# Output of a DFT surrogate

formula & functional & Φ$_{Bn}$ [eV] \\
\hline
Rh(111) on NaTaO3(001) (orthorhombic perovskite structure) & ML-r2SCAN+rVV10 with HSE06 band edges & 0.68 \\
Rh(001) on MgO(110) & ML-r2SCAN+rVV10 with HSE06 band edges & 3.37 \\
RuAl(110) on rutile-type GeO$_{2}$(110) & ML-r2SCAN+rVV10 with HSE06 band edges & 0.80 \\
Ir(001) on LiYF4(101) (scheelite structure) & ML-r2SCAN+rVV10 with HSE06 band edges & 4.91 \\